However they are worded, all statements below give machine-learned estimates of the named method's results, not calculations or measurements. Some random noise has been added.

With the ML-predicted DFT-r2SCAN functional, the segregation energy (final minus initial energy as the dopant leaves the semiconductor interior for the best interface site) for the vanadium interstitial at the boundary between silicon(111) and a film of lutetium (remark: an idealized interface) works out to -3.0 eV.
For the pair binding energy (neutral defects, isolated defects minus complex) of the Na–Sc complex (Na_{Sn}–Sc_{i}) in cassiterite (tin dioxide), ML-predicted DFT-HSE06 yields 7.7 eV.
With the ML-predicted DFT-HSE06 functional, the binding energy (positive if they attract) (between neutral defects) for Fe on Si's site next to Nb on Si's site in zinc-blende SiGe (F-43m, an ordered alloy) works out to 1.7 eV.
Going by ML-predicted DFT-r2SCAN, the work of separation (relaxed separated slabs minus the joined interface, per unit area, with the impurity on its preferred side) for the cadmium(0001)/V-terminated vanadium diboride (0001) boundary decorated with Cl impurities at 7.4e14 cm⁻² (remark: not checked against measurements) should be 0.0 J m⁻².
Turning to titanium trialuminide (D022) on silicon(111) with an interstitial Na atom at the interface (remark: an idealized interface), the ML-predicted DFT-r2SCAN interface segregation energy (referenced to the dopant inside the semiconductor, negative if the best interface site attracts it) amounts to about -2.27 eV.
Q: What is the ML-predicted r2SCAN+rVV10 separation energy per unit area (after relaxation, impurity kept on the side that minimizes the energy) for platinum(111) on PdCoO2(01-12) with Al at a coverage of 1/2 ML trapped beneath the film (remark: this method has passed no lab check, and failed one on pairs that react)? A: 2.9 J m⁻².
What does ML-predicted DFT-HSE06 give for the binding energy (positive if they attract) (between neutral defects) of Se on Si's site next to Te on Si's site in diamond cubic Si (Fd-3m)? 1.5 eV.
The ML-predicted DFT-r2SCAN functional places the relaxed separation work for copper(111) deposited over an amount of S equivalent to 0.60 ML on Sr-terminated strontium molybdate(IV) (001) (remark: not checked against measurements) at about 1.27 J m⁻².
ML-predicted DFT-HSE06 predicts the complex binding energy for neutral pair from neutral constituents (energy cost of separating the pair) for a Mg–In defect pair (Mg_Si–In_Ge) in zinc-blende Si₀.₅Ge₀.₅ (an ordered alloy) to be about 0.3 eV.
The ML-predicted DFT-HSE06 result for the binding energy (positive if they attract) (between neutral defects) of a nearest-neighbor Bi_{O}–Cr_{Al} pair in θ-Al2O3 (C2/m, #12) is 1.22 eV.
The ML-predicted DFT-r2SCAN value of the interfacial segregation energy (energy at the preferred interface site, taking the semiconductor interior as zero) for O at an interstitial site located at the silicon(111)/TiAl2 boundary (remark: an idealized interface) is -0.36 eV.
With exchange and correlation described by ML-predicted DFT-HSE06, the pairing energy (neutral defects, energy released on pairing) for Mo_Si-Fe_Si in sinoite (Si₂N₂O) is 2.1 eV.
In the ML-predicted DFT-r2SCAN description of Ga on a host lattice site placed at the Lu5Si3-on-germanium(001) interface (remark: an idealized interface), the dopant segregation energy (positive if the dopant prefers the semiconductor interior to every interface site) is -0.6 eV.
In the ML-predicted DFT-HSE06 description of a tellurium–bismuth defect pair (Te_O–Bi_O) in wurtzite beryllium oxide (P6₃mc, hexagonal), the binding energy E_b (positive if bound) for neutral pair from neutral constituents is about 1.14 eV.
Turning to C on the Si sublattice at the Rh2Ge/silicon(001) interface (remark: an idealized interface), the ML-predicted DFT-r2SCAN segregation energy (final minus initial energy as the dopant leaves the semiconductor interior for the best interface site) amounts to -0.65 eV.
Density functional theory with ML-predicted DFT-HSE06 puts the pairing energy (energy cost of separating the pair) for neutral defects for P on N's site next to interstitial Mn in h-BN (P63/mmc) at 0.7 eV.
In the case of the interface between silver(111) and lanthanum oxybromide (001) containing an amount of Ti equivalent to 0.58 ML (remark: this method failed a lab check: a work of adhesion's change between two substrates), the relaxed interfacial work of separation from ML-predicted r2SCAN+rVV10 is 0.9 J m⁻².
Within ML-predicted DFT-r2SCAN, the relaxed work of adhesion for yttrium(0001) on Ta-terminated ditantalum boride (001) with 9.7 H atoms per square nanometre trapped beneath the film (remark: not checked against measurements) comes to about 2.3 J m⁻².
